Surrogate-model predictions

At the surrogate r2SCAN+rVV10 level, tetragonal Ta2Se (001) covered by cubic ZrRu (110) shows a W_sep of 1.6 J/m^2. At the surrogate r2SCAN+rVV10 level, tetragonal LaCuOSe (102) covered by TaN (10-10) (P-6m2) (remark: this method failed a lab check: work of separation) shows a W_sep of 1.23 J/m^2. According to surrogate r2SCAN+rVV10, orthorhombic OsP2 (101) covered by cubic PbS (100) has a W_sep of 1.32 J/m^2. According to surrogate r2SCAN+rVV10, orthorhombic Ag3Sn (100) covered by hexagonal Ta5N6 (0001) has a W_sep of 2.17 J/m^2. According to surrogate r2SCAN+rVV10, tetragonal ZrO2 (001) covered by cubic Ir (100) (remark: this method failed a lab check: work of separation) has a W_sep of 1.79 J/m^2. At the surrogate r2SCAN+rVV10 level, tetragonal CoPt (101) covered by cubic ZrIr3 (100) shows a W_sep of 4.51 J/m^2. At the surrogate r2SCAN+rVV10 level, hexagonal Hf5Ge3 (10-10) covered by cubic Co2MnGa (110) shows a W_sep of 4.07 J/m^2. According to surrogate r2SCAN+rVV10, Cr(110) on KBr(001) (rock salt structure) (remark: this method failed a lab check: a work of adhesion's change between two substrates) has a W_sep of 0.33 J/m^2. At the surrogate r2SCAN+rVV10 level, cubic KCl (110) covered by M'-GdTaO4 (11-1) shows a W_sep of 0.52 J/m^2. At the surrogate r2SCAN+rVV10 level, hexagonal Tm (10-10) covered by hexagonal Ru (0001) shows a W_sep of 4.18 J/m^2. At the surrogate r2SCAN+rVV10 level, Re(0001) on Ta2Si(112) (CuAl2 structure) (remark: this method has passed no lab check, and failed one on pairs that react) shows a W_sep of 4.73 J/m^2. According to surrogate r2SCAN+rVV10, cubic RbBr (110) covered by tetragonal CuAlSe2 (110) has a W_sep of 0.31 J/m^2. At the surrogate r2SCAN+rVV10 level, tetragonal TiH2 (101) covered by tetragonal Y2BiO2 (103) shows a W_sep of 1.24 J/m^2. At the surrogate r2SCAN+rVV10 level, SiO2 (101) (P4_12_12) covered by fcc Pt (111) (remark: this method failed a lab check: work of separation) shows a W_sep of 1.75 J/m^2. According to surrogate r2SCAN+rVV10, orthorhombic FeP2 (101) covered by CsCl-type YbPd (111) (remark: this method failed a lab check: work of separation) has a W_sep of 2.87 J/m^2. At the surrogate r2SCAN+rVV10 level, Pm-3m Cu3Au(100) on I41/a SrWO4(001) (remark: this method failed a lab check: work of separation) shows a W_sep of 0.86 J/m^2.